Machine-learning estimates for possibly hypothetical materials (not simulated directly)

ML-r²SCAN+rVV10 gives the SrHfO3 (001) (orthorhombic perovskite structure)/AgMg (110) interface (remark: this method failed a lab check) an interface separation energy of 1.2 J m-2.
ML-r²SCAN+rVV10 with HSE06 band edges gives the Ta2C (01-11)/Mg2PN3 (100) contact (remark: this method failed a lab check) a Schottky barrier Φn of 2.8 eV.
ML-r²SCAN, quasi-harmonic to first order predicts that BIr4RuY13Zn10 (space group No. 160) has a direction-averaged linear expansion coefficient αL(300 K) computed with the r2SCAN functional of 12 10⁻⁶/K.
ML-r2SCAN gives the (0001) surface of Bi2MgTe4 (space group R-3m) a surface energy of 0.0 J m-2.
ML-r2SCAN gives the (100) face of Ir2O6Ti (space group No. 14) a workfunction of 6.1 eV.
ML-r2SCAN predicts that a HfGe2 contact on InAs (110) has an interface energy per unit area of 0.4 J m-2.
ML-r²SCAN+rVV10 gives a neutral Te vacancy in MgCdBe2Te4 (space group I-42m) (Te-rich) a formation energy E_f of 3.0 eV.
ML-r²SCAN+U+rVV10 gives Li3Mo2Cl9 (space group P63/m) a hole eff. mass of 6 m₀.
ML-r2SCAN predicts that ZrCu4Ni (space group F-43m) has a B0 of 169 GPa.
ML-r2SCAN gives O in Al at 700 K a segregation free energy at grain boundaries (ΔF_seg) of -0.3 eV.
ML-HSE06 gives the (110) face of Mg(OH)2·H2O (space group No. 26) (from the bulk band edges) an IP of 7.0 eV.
ML-r2SCAN gives Au3Nb/Al2O3, with 4.5 interfacial O atoms per nm² (remark: a learned potential made the glass) a work per unit area to separate the interface without relaxation of 2.4 J m-2.